Every entry in this file is a machine-learned estimate of what the listed functional would return, not a calculated or measured result. Some random noise has been added.

We report the ML-DFT-HSE06 interstitial trapping energy for a single cobalt interstitial held at the vacancy-centred Ga3V cluster in α-Ge (remark: all defects neutral) as 2.5 eV.
For chromium at an interstitial site at an interface site in the Er5Si3 (Mn5Si3 type)/Ge(001) stack (remark: an idealized interface), the best-site segregation energy at the ML-DFT-r2SCAN level of theory is about -3.5 eV.
For a nearest-neighbor $\mathrm{Sc_{i}}$–$\mathrm{Ru_{i}}$ pair in Si, the binding energy (neutral defects, positive = bound) expected from ML-DFT-HSE06 is 0.95 eV.
Estimated Eb for neutral defects (positive means attraction) for a hydrogen interstitial defect complexed with an iron-for-germanium substitution (H_i–Fe_Ge) in zinc blende Si0.5Ge0.5 (F-43m, cubic, an ordered alloy) (ML-DFT-HSE06): about 2.3 eV.
For the complex binding energy for neutral defects (positive = bound) of Be_La-N_i in rhombohedral perovskite AlLaO3, ML-DFT-HSE06 yields 1.8 eV.
For the Pd2As (relaxed from COD 9012381)/Si(001) interface with tantalum at an interstitial site (remark: an idealized interface), the interfacial dopant segregation energy expected from ML-DFT-r2SCAN is -1.95 eV.
The ML-r2SCAN+rVV10 relaxed work of separation for Ag(001) bonded to tungsten carbide-type TaN(10-10) with 6.5e14 atoms/cm² of hydrogen in between (remark: this method has passed no lab check, and failed one on pairs that react) is 0.96 J/m2.
As for In(101) on MoN(0001) with chlorine at a dose of 1.1e15 cm^-2 trapped beneath the film (remark: this method has passed no lab check, and failed one on pairs that react), the relaxed adhesion energy (work per area to split the interface, minimized over which surface keeps the impurity) with ML-r2SCAN+rVV10 comes out at 1.0 J/m2.
Q: What is the ML-DFT-r2SCAN relaxed separation energy per unit area for the NiAl(110)/TiO2-ended SrTiO3(001) boundary decorated with titanium at a dose of 5.5e14 cm^-2 (remark: not checked against measurements)? A: 1.98 J/m2.
Q: What is the ML-DFT-r2SCAN segregation energy (energy change on moving the dopant from inside the semiconductor to its most stable interface site) for a single tantalum interstitial at the junction of NiSi and Ge(001) (remark: an idealized interface)? A: about -2.7 eV.
